Estimated by a model fitted to DFT

When cubic YbPd(111) on a tetragonal SnO2(101) substrate is calculated with estimated r2SCAN+rVV10 (remark: this method failed a lab check: work of separation), the work of separation is 2.26 J/m2.
We ran estimated r2SCAN+rVV10 on cubic NbO(100) on a tetragonal V5Si3(100) substrate and found that its work of separation is 4.05 J/m2.
We ran estimated r2SCAN+rVV10 on cubic ThSe(100) on a tetragonal Y2Ge2O7(001) substrate (remark: this method failed a lab check: work of separation) and found that its work of separation is 1.68 J/m2.
When cubic ZrMo2(110) on a rhombohedral Sb(0001) substrate is calculated with estimated r2SCAN+rVV10, the work of separation is 2.48 J/m2.
We ran estimated r2SCAN+rVV10 on monoclinic BiSe2(100) on a tetragonal K2MgH4(001) substrate and found that its work of separation is 0.35 J/m2.
When Pnnm NiSb2(101) on Ibam V6Si5(110) is calculated with estimated r2SCAN+rVV10, the work of separation is 2.09 J/m2.
When Pb(111) in contact with OsO2(110) is calculated with estimated r2SCAN+rVV10 (remark: this method has passed no lab check, and failed one on pairs that react), the work of separation is 1.36 J/m2.
We ran estimated r2SCAN+rVV10 on P63/mmc Cr2AlC(10-10) on R-3m Sb(0001) and found that its work of separation is 0.86 J/m2.
We ran estimated r2SCAN+rVV10 on trigonal Ti3O(0001) on a cubic PtSn2(111) substrate and found that its work of separation is 2.77 J/m2.
When orthorhombic AuSn4(001) on an orthorhombic Cu2ZnSiS4(110) substrate is calculated with estimated r2SCAN+rVV10 (remark: this method failed a lab check: work of separation), the work of separation is 0.4 J/m2.
When hexagonal RhTe(10-10) on a tetragonal GeO2(110) substrate is calculated with estimated r2SCAN+rVV10 (remark: this method failed a lab check: work of separation), the work of separation is 0.35 J/m2.
We ran estimated r2SCAN+rVV10 on Zn(0001) on SiO2(0001) (quartz structure) (remark: this method failed a lab check: a work of adhesion's change between two substrates) and found that its work of separation is 0.21 J/m2.
We ran estimated r2SCAN+rVV10 on hexagonal WN(10-10) on a cubic KMgF3(110) substrate (remark: this method failed a lab check: work of separation) and found that its work of separation is 0.65 J/m2.
When Pm-3m Ni3Si(111) on R3m MoS2(0001) is calculated with estimated r2SCAN+rVV10 (remark: this method failed a lab check: work of separation), the work of separation is 1.09 J/m2.
When hexagonal ThIr5(11-21) on a rhombohedral InF3(0001) substrate is calculated with estimated r2SCAN+rVV10 (remark: this method failed a lab check: work of separation), the work of separation is 1.68 J/m2.
When P4/nmm LaSF(101) on I4/mmm Ba3In2O6(001) is calculated with estimated r2SCAN+rVV10, the work of separation is 0.9 J/m2.
We ran estimated r2SCAN+rVV10 on rhombohedral KBrO3(11-20) on a rhombohedral RbSmS2(11-20) substrate and found that its work of separation is 0.75 J/m2.
We ran estimated r2SCAN+rVV10 on tetragonal InGaSb2(001) [zincblende (100)] on a cubic NaF(100) substrate and found that its work of separation is 0.36 J/m2.
We ran estimated r2SCAN+rVV10 on rhombohedral HgIn(11-20) on a hexagonal WC(10-10) substrate and found that its work of separation is 1.66 J/m2.
We ran estimated r2SCAN+rVV10 on Fm-3m Rh(111) on Pbcn W2C(010) and found that its work of separation is 5.51 J/m2.
When cubic HoTe(100) on a cubic ZrMo2(100) substrate is calculated with estimated r2SCAN+rVV10, the work of separation is 2.24 J/m2.
We ran estimated r2SCAN+rVV10 on rhombohedral Bi2Te2Se(0001) on a rhombohedral MnTiO3(0001) substrate and found that its work of separation is 0.44 J/m2.
When hexagonal YB2(10-11) on a rhombohedral PdCoO2(0001) substrate is calculated with estimated r2SCAN+rVV10, the work of separation is 4.56 J/m2.
We ran estimated r2SCAN+rVV10 on cubic Ir2P(110) on a monoclinic Ti8Se3(001) substrate and found that its work of separation is 3.91 J/m2.
When orthorhombic ZrSi(010) on an orthorhombic Ru5Si3(010) substrate is calculated with estimated r2SCAN+rVV10, the work of separation is 3.96 J/m2.
We ran estimated r2SCAN+rVV10 on hexagonal Hf(10-10) on a cubic CsAu(110) substrate (remark: this method failed a lab check: work of separation) and found that its work of separation is 1.56 J/m2.
We ran estimated r2SCAN+rVV10 on Fm-3m Ca(110) on C2/m Pt3Si(10-1) and found that its work of separation is 3.15 J/m2.
We ran estimated r2SCAN+rVV10 on hexagonal ZnS(10-10) [4H polytype] on a cubic Cs2PbCl6(111) substrate and found that its work of separation is 0.46 J/m2.
When cubic SiC2N4(111) on a rhombohedral Sr3P2O8(0001) substrate is calculated with estimated r2SCAN+rVV10, the work of separation is 1.21 J/m2.
When hexagonal Zr5Si3(0001) on a cubic Li3Sb(111) substrate is calculated with estimated r2SCAN+rVV10 (remark: this method failed a lab check: work of separation), the work of separation is 1.6 J/m2.
We ran estimated r2SCAN+rVV10 on trigonal SiO2(01-11) on a cubic RbCaF3(100) substrate and found that its work of separation is 1.68 J/m2.
We ran estimated r2SCAN+rVV10 on orthorhombic BaZnOS(011) on a rhombohedral Sr2NI(0001) substrate and found that its work of separation is 0.64 J/m2.